Values estimated by a neural network for known or invented materials (not first-principles results)

When tetragonal La₂MgNi₄Ir₃Au [P4̄m2, tetragonal] is calculated with ML-DFT (r2SCAN), the bulk modulus is 150 GPa.
When V(N) (q = 0) in trigonal AlGeCN [P3m1, trigonal] (N-rich) is calculated with ML-DFT (r2SCAN), the energy of formation is 4.90 eV.
When the (210) tetragonal Y₄MgCdGe₄ surface [P4/mbm, tetragonal] is calculated with ML-RPBE, the DFT (RPBE) adsorption energy for N* is -1.03 eV.
When the In₀.₀₆₂₅Al₀.₉₃₇₅As₀.₂₅Sb₀.₇₅/GaSb heterojunction grown on CdS₀.₇₅Te₀.₂₅(110) is calculated with ML-HSE06+SOC (remark: this method failed a lab check), the conduction band offset (second layer relative to the first layer) is -0.16 eV.
We ran ML-r2SCAN+rVV10 on triclinic PdTi₇Si₁₆O₄₈ [P1, triclinic] and found that its formation energy is -2.97 eV/atom.
When orthorhombic GaAlS₃ [Pnma, orthorhombic] is calculated with ML-DFT (r2SCAN), the orientation-averaged linear expansion coefficient α(300 K) is 9.0 ppm/°C.
We ran ML-r2SCAN+rVV10 on triclinic Ag₂ZnGeTe₂Se₂ [P1, triclinic] and found that its formation energy is -0.26 eV/atom.
When melt-quenched amorphous Ge₀.₈₇Sr₀.₁₃O₀.₈₉₆N₀.₆₄₉ is calculated with ML-r2SCAN+rVV10 (remark: a learned potential made the glass), the volumetric mass density is 4.62 g/cm^3.
When V(Nb) in monoclinic InNb₃O₉ [C2/c, monoclinic] is calculated with ML-hybrid DFT (HSE06) (remark: further charges may be stable), the (+1/0) donor level above the valence band is 1.81 eV.
When F-43m InSb(110) on R-3m SrNiF6(10-10) is calculated with ML-r2SCAN+rVV10 with HSE06 band edges, the valence band offset (film relative to the substrate) is 3.40 eV.
When zircon-type HfSiO₄(110) on tetragonal SrWO₄(112) is calculated with ML-r2SCAN+rVV10 (remark: this method failed a lab check), the work of separation W_sep is 1.28 J m-2.
When S on F's site in CaF2 [Pnma] is calculated with ML-DD-RSH-CAM (remark: further charges may be stable), the (+1/0) donor level above the valence band is 5.34 eV.
When a tetragonal Ca₂ZnN₂(110)/trigonal GaPO₄(0001) stack is calculated with ML-r2SCAN+rVV10 with HSE06 band edges, the valence band offset (film relative to the substrate) is 3.44 eV.
When triclinic K₂CaPuBr₈ [P1̄, triclinic] is calculated with ML-r2SCAN+rVV10, the predicted band gap E_g is 0.90 eV.
We ran ML-r2SCAN+rVV10 on trigonal MgCl₂(0001) on rhombohedral B₆As(011̄2) (remark: this method failed a lab check) and found that its work of separation W_sep is 0.22 J m-2.
When orthorhombic NaCrMo₂O₈ [Amm2, orthorhombic] is calculated with ML-r2SCAN+U+rVV10, the modulus of elasticity in shear is 30.4 GPa.
We ran ML-r2SCAN+rVV10 on Zr3VS8 [R-3m] and found that its formation energy is -1.53 eV/atom.
When V(O) (q = 0) in orthorhombic CsSbSO₆ [Imma, orthorhombic] (O-rich) is calculated with ML-hybrid DFT (HSE06), the energy of formation is 2.24 eV.
We ran ML-DFT (r2SCAN) on MnCoAsF [P4/nmm] (remark: without LO-TO splitting) and found that its maximum zone-center phonon frequency (no LO-TO splitting) is 342 cm^-1.
When a trigonal La₂O₃(0001)/α-Al₄SiC₄(101̄0) stack is calculated with ML-r2SCAN+rVV10 with HSE06 band edges, the valence band offset (film relative to the substrate) is -2.47 eV.
When the PtSn₄/AlAs(110) metal-semiconductor junction is calculated with ML-DFT (r2SCAN), the interfacial energy is 0.79 J m-2.
When a Cd(0001) coating on zircon-type ZrSiO₄(100) is calculated with ML-r2SCAN+rVV10 with HSE06 band edges, the Φ_Bn is 1.45 eV.
We ran ML-HSE06+SOC on Hg0.625Zn0.375Te/MgTe on CdTe(001) (remark: this method failed a lab check) and found that its valence band offset (first layer relative to the second layer) is 1.04 eV.
When orthorhombic HfNiRhIr [Pmmm, orthorhombic] is calculated with ML-DFT (PBEsol), the intrinsic resistivity at 300 K is 13.0 uOhm cm.